ML estimates for known or invented materials (not simulated directly)

* Ge covered by a-Ga$_{0.7}$Ta$_{0.3}$O$_{1.8}$: ML-r2SCAN with hybrid band edges (remark: a learned potential made the glass; this method failed a lab check) conduction-band offset ΔE$_c$ (Ga$_{0.7}$Ta$_{0.3}$O$_{1.8}$ relative to Ge) 1.40 eV
* P-doped Ni at 900 K: ML-DFT-r2SCAN intergranular segregation free energy -1.00 eV
* trigonal Ag$_2$GaO$_5$PtRb$_3$ [P-3, no. 147]: ML-r2SCAN, quasi-harmonic to first order mean linear thermal expansion coefficient at 300 K from r2SCAN 15.5 ppm/°C
* tetragonal CuGeInSe$_4$ [I-4, no. 82], Cr dopant on an In site: ML-DFT-HSE06 (remark: further charges may be stable) E(0/-) - E$_{VBM}$ 0.92 eV
* orthorhombic C$_7$Ga$_4$V$_8$Zr$_9$ [Pbam, no. 55]: ML-DFT-r2SCAN shear modulus G 115 GPa
* triclinic Al$_3$Ba$_3$N$_5$ (110) surface [P-1, no. 2]: ML-DFT-r2SCAN VBM depth below vacuum 1.88 eV
* Ba2Ti3O8 [Pmmn]: ML-DFT-r2SCAN CBM effective mass 1.60 m_e
* orthorhombic CSr$_3$ (001) surface [Immm, no. 71]: ML-r2SCAN+rVV10 work function 2.82 eV